Properties predicted by machine learning for possibly hypothetical materials

formula; method; n-type barrier height [eV]
Pb(111) in contact with La2SiO5(−101); ML-r2SCAN+rVV10 with HSE06 band edges; 2.78
Ba(110) in contact with CeO2(111); ML-r2SCAN+rVV10 with HSE06 band edges; 0.65